Rough figures, taken from calculations and perturbed at random

HfO2 [Pca21], C_O-H_i complex by approximate HSE06 (remark: the host may rearrange around C_O–H_i(+7); C_O–H_i(+7) may not be converged; C_O–H_i(+5) may not be converged) => transition level above valence band (+7/+5) 1.9 eV
wurtzite GaN [P63mc], single Ga interstitial directly beside substitutional Mn on the Ga site by approximate HSE06 (remark: Mn_Ga–Ga_i(+1) has rearranged away from the named sites) => neutral complex dissociation energy 3.65 eV